Approximate values from a learned model for materials that may not exist (not first-principles results).

KBe2(BO3)F2 in R32, at 300 K | ML-r2SCAN | constant-volume heat capacity: 2.1 MJ/(m³ K)